Estimates from a network trained on simulations for real and hypothetical materials.

formula	space group	method	Re ε$_r$ at 633 nm wavelength
Sr$_2$Mg$_3$Al$_5$Ir$_6$Pd$_4$	Pmma, No. 51	ML-r2SCAN	-3
V6GaN	Pm-3	ML-r2SCAN	0
Ba8MgAlIn	Immm	ML-r2SCAN	-5
Ni$_9$NbMn$_2$	P4/mmm, No. 123	ML-r2SCAN	0